Estimates, from a fitted model

For each compound: ML-estimated Debye temperature θ_D [K]; ML-estimated melting point T_m [K]; ML-estimated thermal conductivity k [W/(m K)]
Lu0.3Sc0.7MnSi 427 1750 4.0
Cr₁.₃₀₆₈Ti₀.₆₇₃₂Se₃ 280 1399 1.6
Cu3O 293 1303 2.6
Nb₂₀.₄Rh₅.₇Ge₃.₆Ga₀.₃ 374 2055 12
Hf0.9ZrVP0.1 208 1672 10
Pt₅TaIn 266 1862 18
Pd0.02Pt0.98 239 1993 67
LuGe₃ 290 1229 23
InTeP 196 968 1.9
Ru₇Nb₃ 384 2081 23
Mn₀.₄₈Cu₁.₅₂ [P2₁/m] 337 1251 51
Lu₃Sn₂Pd₂ 232 1673 13
Si₂P 500 1413 33
SrPt13 240 1985 35
TaIr₂C₂ 307 2068 19
NbZrTiCo 299 1498 20
SrNi₂ 250 1239 19
BiSnTe 170 839 2.6
Cu₀.₃TaSe₀.₂S₁.₈ 271 1631 2.7
Mo₀.₈₅Ta₀.₁₅ 421 2704 120
Nd₀.₅₃Sr₀.₄₇CoO₃ 456 1665 5.7
Sc₂VRh₅B₂ 414 1902 12
CrSnAs₂Rh 256 1251 3.7
Ca₃Te₄Si₄ 246 1401 2.4